Ca4Te2As2Se (I-42d) by ML-r²SCAN → max. thickness-shear k² 1 %
CaSnO3 (C2/c), at 300 K by ML-r²SCAN → anharmonic linewidth/frequency (heat-capacity-weighted, %) 1.7
Ag2Mg3Pt2In (Cm) by ML-r²SCAN → reflectance at a wavelength of 650 nm 76 %
Cr2VIr6 (Fmmm) by ML-r²SCAN → E_form (SOC) -0.3 eV per atom
Mg(NH2)2 (C2/m) by ML-r²SCAN → band strength A of the most intense IR absorption 420 km/mol
NaUO2(BO3) (Pbcm) by ML-r²SCAN → optical anisotropy Δn 0.11
BaNdAgS3 (C2/m) by ML-HSE06 → optical anisotropy Δn 0.06
YAuSi (Pnma) by ML-r²SCAN → mean atomic volume 20 Å^3/atom